ML estimates (not first-principles results):

Q: What does ML-r²SCAN give for Au$_3$MgCd intermetallic (space group Cmcm)?
A: The transverse sound speed is 1.34 km/s.